ML estimates.

With ML-HSE06, we obtain for an O_i center in LuLa3O6 (Ia-3, #206) (remark: further charges may be stable) a transition level ε(+/0) measured from the VBM of 0.40 eV.
With ML-HSE06, we obtain for an Al_Zn center in ZnYPO (R-3m, #166) (remark: further charges may be stable) a transition level ε(+/0) measured from the VBM of 1.90 eV.
With ML-HSE06, we obtain for Al on Cd's site in Cu2CdSiSe2S2 (C2) (remark: further charges may be stable) a transition level ε(+/0) measured from the VBM of 1.83 eV.
With ML-DD-RSH-CAM, we obtain for a V_O center in W2SrO6 (C2/m, #12) (remark: further charges may be stable) a transition level ε(+/0) measured from the VBM of 1.73 eV.
Calculations on a Pd_Li center in Li2PtI6O18 (P3, #143) with ML-r2SCAN with HSE06 band edges (remark: further charges may be stable) yield a transition level ε(+/0) measured from the VBM of 2.11 eV.
With ML-r2SCAN with HSE06 band edges, we obtain for interstitial V in LuVO4 (I41/a) (remark: further charges may be stable) a transition level ε(+/0) measured from the VBM of 3.07 eV.
With ML-r2SCAN with HSE06 band edges, we obtain for a Sr_Ag center in 2H-silver aluminium oxide (remark: further charges may be stable) a transition level ε(+/0) measured from the VBM of 2.75 eV.
Calculations on a Nb_As center in As2O5 (arsenic anhydride) (P212121, #19) with ML-r2SCAN with HSE06 band edges (remark: further charges may be stable) yield a transition level ε(+/0) measured from the VBM of 1.01 eV.